To the reader: each result here is what a machine-learned model estimates the named functional would give, not a calculation or measurement. Some random noise has been added.

In this work, the binding energy (positive if they attract) (between neutral defects) for the complex formed by a Te atom occupying an O lattice site and an In atom occupying a La lattice site in hexagonal lanthanum sesquioxide (P-3m1, no. 164) at the estimated HSE level is 1.50 eV.
With the estimated r²SCAN functional, the segregation energy (final minus initial energy as the dopant leaves the semiconductor interior for the best interface site) for Se substituting for Si at the interface that silicon (111) forms with rhenium (hcp) (remark: an idealized interface) works out to -2.1 eV.
In this work, the binding energy (positive if they attract) (between neutral defects) for the (Pt_Ge + H_i) complex in diamond-cubic germanium at the estimated HSE level is 1.57 eV.
Checked the estimated r2SCAN+rVV10 relaxed work of adhesion for tungsten (110) bonded to Si-terminated cobalt monosilicide (111) with a sheet density of 3.0e14 N atoms per cm² in between (remark: this method has passed no lab check, and failed one on pairs that react) and got 4.07 J/m2.
Density functional theory with estimated HSE puts the E_bind for neutral defects (isolated defects minus complex) for interstitial Ag next to interstitial W in hexagonal La2O3 (P-3m1) at 1.05 eV.
Our estimated r²SCAN estimate of the segregation energy (minimum dopant energy over interface sites minus its energy within the semiconductor) for the ScPt$_{3}$/silicon (001) interface with the Sn_Si substitutional defect (remark: an idealized interface) is -0.39 eV.
What does estimated r²SCAN give for the interfacial work of separation of an interface holding O at a coverage of 0.59 ML between nickel (001) and PdCoO$_{2}$ (01-12) (remark: not checked against measurements)? 1.5 J/m2.
Estimated HSE puts the binding energy (positive if they attract) (between neutral defects) for the Be-F pair (Be_Si–F_i) in zinc-blende SiGe (modeled as an ordered alloy) at 1.55 eV.
[estimated r²SCAN] The bulk-to-interface transfer energy (dopant energy at the best interface site minus that in the semiconductor) for an interstitial Zr atom at the germanium (110) face beneath a layer of Hf$_{3}$Ge$_{2}$ (remark: an idealized interface) is -3.3 eV.
For the arsenic–phosphorus complex (As(O)–P(O)) in C-type yttrium oxide, estimated HSE gives the association energy (> 0 is attractive) for neutral defects as about 1.8 eV.
The estimated HSE value of the E_bind (energy cost of separating the pair) for neutral defects for tantalum at the hafnium position complexed with antimony at the oxygen position in tetragonal hafnium silicate (I41/amd) is 3.3 eV.
Evaluating the segregation energy per atom (most stable interface position minus a position inside the semiconductor) for substitutional P at the junction of palladium and silicon (111) (remark: an idealized interface) with estimated r²SCAN gives -1.0 eV.
For a system consisting of Br on O's site next to interstitial Mo in rutile SnO2 (P42/mnm), the estimated HSE pairing energy (positive if bound) for neutral defects is -0.3 eV.
